# A fitted model's guesses for possibly hypothetical materials (not simulated directly)

[ML-r2SCAN] a-Zn₀.₄₃In₀.₂₂Ga₀.₂Hf₀.₁₅O₁.₃₆ (remark: a learned potential made the glass): static dielectric constant ε_0 = 15
[ML-r2SCAN] MgInGa₄ (#71): ω_p = 7.5 eV
[ML-r2SCAN with HSE06 band edges] GaN(0001) covered by Ni₅Ga₃ (remark: this method failed a lab check): electron Schottky barrier = 1.1 eV
[ML-r2SCAN+rVV10] C₁₈H₁₄Cl₂N₂Zn (#2): electron band mass = 7 mₑ